# Neural-network predictions for possibly hypothetical materials

Ta3AlCuW3 in P-42m by ML-DFT-r2SCAN => resistivity times mean free path along worst axis 18.4 ×10⁻¹⁶ Ω m²
CoIn$_{6}$Sn$_{2}$ in P$\bar{6}$2m, hexagonal by ML-DFT-r2SCAN => resistivity times mean free path along worst axis 20.0 ×10⁻¹⁶ Ω m²
SrSiAsPdAu in Cm, monoclinic by ML-DFT-r2SCAN => resistivity times mean free path along worst axis 32.5 ×10⁻¹⁶ Ω m²
SrAuGe$_{3}$ in Cmcm, orthorhombic by ML-DFT-r2SCAN => resistivity times mean free path along worst axis 55 ×10⁻¹⁶ Ω m²